Surrogate-model predictions

Crystal; Theory; Remark; Work of separation [J/m²]
F-43m ZnS(100) on I41/amd ThCl4(001); ML-r2SCAN+rVV10; -; 0.49
F-43m ZnSe(111)A on R-3m TlBiTe2(0001); ML-r2SCAN+rVV10; -; 0.29
cubic MgAu(111) on hexagonal CdS(10-10); ML-r2SCAN+rVV10; this method failed a lab check: work of separation; 1.04
Im-3m Ra(110) on P63/mmc Ta4AlC3(0001); ML-r2SCAN+rVV10; -; 1.53
orthorhombic Si2N2O(110) on cubic BaTe(100); ML-r2SCAN+rVV10; -; 1.69
Fm-3m Au(111) on C2/c LaNbO4(22-1); ML-r2SCAN+rVV10; this method failed a lab check: work of separation; 0.81
R-3 MnTiO3(01-12) on Cmc21 Zn2PN3(100); ML-r2SCAN+rVV10; -; 2.19
Pt(111)/wurtzite-type BeO(11−20); ML-r2SCAN+rVV10; this method failed a lab check: a work of adhesion's change between two substrates; 0.86